Rough figures, taken from calculations and perturbed at random.

According to approximate r²SCAN, the relative energy (substituting for P in atomic layer 3 of In0.5Ga0.5P, vs. main interface site) for substitutional O on the P site at the In0.5Al0.5P/In0.5Ga0.5P(001) interface (1.55×10¹⁴ per cm²) equals about 0.92 eV.
In approximate r²SCAN, the segregation energy normalised per defect associated with a Σ5(210) CSL boundary in Ir decorated with B at interstice no. 1 is about -2.0 eV.
The approximate HSE06 number for the E_bind for EF = Ev + Eg/2 (positive if bound) of a complex of N replacing O and an interstitial H atom (N_O–H_i) in alpha-quartz silica (P3_221) is about 3.72 eV.
For the migration energy (Em) for three-dimensional transport for S diffusing interstitially in AlN (aluminum nitride) (P6_3mc, wurtzite, net charge 0), the approximate HSE06 value is 1.81 eV.
The value we adopt for the approximate dielectric-dependent hybrid + spin-orbit coupling valence band discontinuity ΔEv (positive if higher in β-Al1.5In0.25Ga0.25O3) of β-Al1.5In0.25Ga0.25O3/β-Al1.25Ga0.75O3 on β-Al1.25Ga0.75O3(010) (remark: this method failed a lab check: barrier for holes) is about 0.19 eV.
